These notes report only estimates from a machine-learned model of what the named methods would give, not calculations or measurements. Some random noise has been added.

According to estimated hybrid DFT (HSE06), the pair binding energy (neutral defects, positive means attraction) for the scandium–fluorine complex (Sc_{Si}–F_{O}) in ZrSiO4 (I4_1/amd) equals 5.68 eV.
The estimated hybrid DFT (HSE06) prediction for the association energy (isolated defects minus complex) for neutral defects of the Fᵢ–F_N pair in wurtzite gallium nitride (P6₃mc, No. 186) is about 4.5 eV.
Estimated hybrid DFT (HSE06) predicts the binding energy (positive if they attract) (between neutral defects) for a defect pair of nitrogen-site bismuth and a missing oxygen atom in sinoite (disilicon dinitride oxide) to be 0.2 eV.
Within estimated hybrid DFT (HSE06), the binding energy Eb for neutral defects (energy cost of separating the pair) for interstitial Mn next to interstitial Na in rutile SnO2 (P42/mnm) comes to 0.5 eV.
According to estimated hybrid DFT (HSE06), the Eb for neutral defects (positive if bound) for N_i–C_i in zinc-blende ZnS (F-43m, no. 216) equals 3.4 eV.
What does estimated hybrid DFT (HSE06) give for the binding energy (positive if they attract) (between neutral defects) of a hafnium–tantalum defect pair (Hfᵢ–Taᵢ) in cubic BAs? 1.95 eV.
Estimated hybrid DFT (HSE06) puts the binding energy (positive if they attract) (between neutral defects) for Te_C-O_C in zinc blende silicon carbide at 1.49 eV.
